# ML estimates for materials that may not exist

Task: estimate the ML-r2SCAN+rVV10 with HSE06 band edges result for the Co(0001) (P6₃/mmc)/ZnRh₂O₄(100) (Fd-3m) contact (remark: this method failed a lab check).
Answer: electron injection barrier 1.62 eV

Q: What does ML-r2SCAN+rVV10 give for monolayer α-In2Se3 (octahedral In down) on Ti3C2Cl2?
A: The unrelaxed W_sep is 0.25 J/m².

Q: What does ML-r²SCAN give for TlLa₂InTa₂O₁₀ in C2/c, #15?
A: The heat of formation is -2.97 eV per atom.

Q: What does ML-r²SCAN give for an isolated S solute atom in bcc chromium?
A: The dissolution energy from the elemental solute is 1.29 eV.

Q: What does ML-r2SCAN+rVV10 give for R-3m Ba3P2O8(0001) on P-43m Cu3TaS4(110) (remark: this method failed a lab check)?
A: The W_sep is 0.70 J/m².

Task: estimate the ML-HSE06+SOC result for the Ga₀.₇₅Al₀.₂₅As–MgS heterointerface (substrate: InP(001)) (remark: this method failed a lab check).
Answer: ΔEv (Al₀.₂₅Ga₀.₇₅As relative to MgS) 2.34 eV

Q: What does ML-r²SCAN give for SrVMoO₆ in P6₃, #173 (at T = 300 K)?
A: The lattice thermal conductivity κl in the absence of isotopic disorder is 2.37 W/(m K).

Q: What does ML-r2SCAN with hybrid band edges give for the Nb₀.₆Ge₀.₄O₁.₄N₀.₆/GaN insulator-semiconductor interface (remark: a learned potential made the glass; this method failed a lab check)?
A: The CBO (Nb₀.₆Ge₀.₄O₁.₄N₀.₆ relative to GaN) is 0.50 eV.

Task: estimate the ML-r²SCAN result for Sn in Ti at 550 K.
Answer: grain boundary segregation free energy -0.23 eV

Task: estimate the ML-r2SCAN on a learned potential's paths result for diffusion of interstitial Am in Ba₄AmO₅ in I4, #79 (path: the easiest).
Answer: Em 1.26 eV

Task: estimate the ML-r2SCAN+rVV10 with HSE06 band edges result for Fd-3m Ge(110) on Fm-3m CaSe(100).
Answer: ΔEv (Ge relative to CaSe) 1.59 eV

Q: What does ML-r2SCAN on a learned potential's paths give for Al vacancy (V_Al) diffusion in MgAl₂ in I4₁/amd, #141 (path: the easiest)?
A: The Em is 0.58 eV.

Task: estimate the ML-r²SCAN result for Bi₃Nb₁₂GaO₃₆ in P1, #1.
Answer: bulk modulus B 113 GPa

Task: estimate the ML-r2SCAN+rVV10 result for the AlTi₄N₃(0001) (P6₃/mmc)/CrB(010) (Cmcm) interface, coincidence cell 3 (remark: this method failed a lab check).
Answer: W_sep 5.79 J/m²

Task: estimate the ML-r2SCAN+rVV10 result for the RuO₂(110) (P4₂/mnm)/VRh₃(110) (Pm-3m) interface (remark: this method failed a lab check).
Answer: W_sep 3.55 J/m²

Q: What does ML-r2SCAN+U give for Y₂NiSiO₆ in Pnma, #62?
A: The bulk modulus B is 162 GPa.